ML-r²SCAN gives Ag₂CdGeSe₃S in Cm a non-SOC r2SCAN band gap of 0.50 eV.